# Properties predicted by machine learning for known or invented materials (not calculations)

We ran ML-r2SCAN+rVV10 with HSE06 band edges on a hexagonal Si3N4(11-20)/4H SiC(10-10) heterostructure and found that its valence-band offset (Si3N4 minus SiC) is -1.09 eV.

When a ZrN/AlGaN2(10-10) Schottky junction is calculated with ML-r2SCAN with HSE06 band edges (remark: this method failed a lab check), the Schottky barrier to the conduction band is 1.43 eV.

We ran ML-HSE on Tl6Ag2SO9 (P63/m, no. 176) and found that its optical permittivity ε_opt is 5.32.

When a (01-12)-oriented Rb3In(OH)6 surface (R-3c, no. 167) is calculated with ML-r²SCAN, the E_surf is 0.27 J m⁻².

We ran ML-r²SCAN on Tm2ReO5 (P23, no. 195) (remark: without LO-TO splitting) and found that its highest-frequency Γ mode without LO–TO splitting is 801 cm^-1.

We ran ML-r2SCAN+U on Mg3MnV8Fe4O30 (P-1, no. 2) and found that its incompressibility is 100 GPa.

When the V_O defect in CuZn2O3 (R-3m, no. 166) is calculated with ML-HSE (remark: further charges may be stable), the (+1/0) level relative to the valence band maximum is 1.20 eV.

We ran an ML model of the study of adsorption in HSE06+D4 (starting from r2SCAN's structures) on a (01-11)-oriented Ni3Si2 surface (P-3m1, no. 164) and found that its S* adsorption energy ΔE_ads (hybrid DFT, HSE06+D4) is -1.42 eV.